# A fitted model's guesses for real and hypothetical materials (not simulated directly)

With ML-r²SCAN, we obtain for a (010)-oriented surface of B4As (Cm) an ionization energy of 5.35 eV.
Calculations on P4/nmm BaHfN2(001) on F-43m InAs(110) with ML-r2SCAN+rVV10 with HSE06 band edges yield a valence offset (film less substrate) of 0.35 eV.
With ML-r²SCAN, we obtain for ZnHf2O5 (Cmcm) an electronic permittivity of 3.81.
Calculations on SrMg9Pd3 (C2/m) with ML-r²SCAN (remark: without LO-TO splitting) yield a highest zone-center phonon frequency of 291 cm-1.